Values estimated by a neural network for known or invented materials (not calculations)

ML-r²SCAN+rVV10 with HSE06 band edges predicts that Sb(0001) bonded to litharge-structured PbO(001) has an electron barrier of 1.26 eV.
ML-r²SCAN+rVV10 predicts that NaCd7Hg14Te16S7 (space group Imm2) has a formation energy of -0.30 eV per atom.
ML-HSE06+D3 predicts that Bi$_{2}$N (space group P-3m1) has an estimated band gap of 0.00 eV.
ML-r2SCAN gives Ra2BaTi3O9 (space group Cmm2) a mean electron effective mass of 1.05 electron masses.